Machine-learning estimates for known or invented materials:

When a crystalline Cr3La gate electrode on a-ZrO2, interfacial oxygen 7 nm⁻² is calculated with ML-r²SCAN (remark: a learned potential made the glass), the work of separation W_sep without relaxation is 3.28 J m-2. We ran ML-PBEsol on BaLa7IrRh5 (space group I-4) and found that its intrinsic resistivity at 300 K is 69 μΩ-cm. We ran ML-r2SCAN+rVV10 on S8H4F3Cl (space group P2_1/c) and found that its estimated band gap is 2.98 eV. When K5Rb9Na6Br20 (space group P1) is calculated with ML-r2SCAN+rVV10, the effective mass of holes is 7.6 m_0. We ran ML-r²SCAN on the Au impurity in Ni at T = 750 K and found that its GB segregation free energy is -0.60 eV. We ran ML-HSE06+SOC on GaAs0.625Sb0.375/Al0.75Ga0.25As, strained to In0.9375Ga0.0625As (110) (remark: this method failed a lab check) and found that its CBO (second layer relative to the first layer) is 0.48 eV. When Li_Mg in Mg3ZnSe4 (space group P-43m) is calculated with ML-r2SCAN+rVV10 with HSE06 band edges (remark: further charges may be stable), the (0/-1) acceptor level above the valence band is 0.95 eV. We ran ML-HSE06 on SrCaThTe4 (space group P2/m) and found that its ion-clamped dielectric constant is 6.33. When In0.9375Ga0.0625As0.3125P0.6875/In0.5625Ga0.4375As, strained to GaSb (001) is calculated with ML-HSE06+SOC (remark: this method failed a lab check), the VBO (first layer relative to the second layer) is -0.26 eV. When the interface between Ta(110) and TiB(101) is calculated with ML-r2SCAN+rVV10 (remark: this method failed a lab check), the work of separation W_sep is 4.84 J m-2. We ran ML-r2SCAN+rVV10 on K16Hg5Te8 (space group P4/mmm) and found that its estimated band gap is 1.28 eV. When As34Ga5S9Si7Te45 glass is calculated with ML-r2SCAN+D3 (remark: a learned potential made the glass), the estimated electronic band gap ignoring tail states is 1.17 eV. We ran ML-r²SCAN on ZnSe(001) contacted by W2B and found that its areal energy density of the interface is 2.16 J m-2. We ran ML-r²SCAN on amorphous Si47Ti30La23 oxynitride with 30% N (remark: a learned potential made the glass) and found that its ΔEf is -2.57 eV atom⁻¹. When a Td-WTe2 contact to 1L ZrSe2 is calculated with ML-r2SCAN+rVV10, the ideal work of separation (unrelaxed) is 0.27 J m-2. When the (101) surface of Co2Ni5Ag3Ge5 (space group Pnma) is calculated with ML-r2SCAN+rVV10, the work function is 4.66 eV.